Learned estimates of DFT results for real and hypothetical materials (not calculations):

[ML-r2SCAN+rVV10 with HSE06 band edges] ML antimonene/Ta(111) interface (remark: this method failed a lab check): electron barrier = 1.2 eV
[ML-r2SCAN+rVV10 with HSE06 band edges] ML GeSe/Pd(111) interface (remark: this method failed a lab check): electron barrier = 0.9 eV
[ML-r2SCAN+rVV10 with HSE06 band edges] monolayer SnSe2 on ZrSiTe (remark: this method failed a lab check): electron barrier = 0.2 eV
[ML-r2SCAN+rVV10 with HSE06 band edges] ML HfSe2/Bi(0001) interface (remark: this method failed a lab check): electron barrier = 0.2 eV
[ML-r2SCAN+rVV10 with HSE06 band edges] ML BiOI/PdTe2 interface (remark: this method failed a lab check): electron barrier = -0.1 eV
[ML-r2SCAN+rVV10 with HSE06 band edges] monolayer MoTe2 on PdTe2 (remark: this method failed a lab check): electron barrier = 0.8 eV
[ML-r2SCAN+rVV10 with HSE06 band edges] ML SnSe/Al(111) interface (remark: this method failed a lab check): electron barrier = 0.6 eV
[ML-r2SCAN+rVV10 with HSE06 band edges] ML ZrS3/ZrC(100) interface (remark: this method failed a lab check): electron barrier = 0.0 eV
[ML-r2SCAN+rVV10 with HSE06 band edges] ML PdS2/RuO2(110) interface (remark: this method failed a lab check): electron barrier = 1.2 eV
[ML-r2SCAN+rVV10 with HSE06 band edges] ML BiOCl/Mg(10-10) interface (remark: this method failed a lab check): electron barrier = -0.5 eV
[ML-r2SCAN+rVV10 with HSE06 band edges] ML SnSe2/Mo(100) interface (remark: this method failed a lab check): electron barrier = 0.3 eV
[ML-r2SCAN+rVV10 with HSE06 band edges] ML phosphorene/Ta2Se interface (remark: this method failed a lab check): electron barrier = 0.3 eV
[ML-r2SCAN+rVV10 with HSE06 band edges] monolayer WSSe (S side down) on Zn(0001) (remark: this method failed a lab check): electron barrier = 0.4 eV
[ML-r2SCAN+rVV10 with HSE06 band edges] ML SnS/Cu(110) interface (remark: this method failed a lab check): electron barrier = 0.7 eV
[ML-r2SCAN+rVV10 with HSE06 band edges] ML SnO/Au(100) interface (remark: this method failed a lab check): electron barrier = 1.6 eV
[ML-r2SCAN+rVV10 with HSE06 band edges] ML SnSe2/Al(111) interface (remark: this method failed a lab check): electron barrier = 0.4 eV